Learned estimates of DFT results for possibly hypothetical materials

orthorhombic AlLaO3 (space group #62), point defect Al_La by ML-r²SCAN with HSE06 band edges (remark: further charges may be stable) → transition level above valence band (+1/0) 0.71 eV
orthorhombic Pd2CuF6 (space group #60), point defect V_F by ML-DFT-HSE06 (remark: further charges may be stable) → transition level above valence band (+1/0) 1.20 eV
tetragonal AuCu2PS4 (space group #121), point defect Fe_Au by ML-r²SCAN+rVV10 with HSE06 band edges (remark: further charges may be stable) → transition level above valence band (+1/0) 0.80 eV
orthorhombic ZrCuCsS3 (space group #63), point defect S_Cu by ML-DFT-HSE06 (remark: further charges may be stable) → transition level above valence band (+1/0) 0.62 eV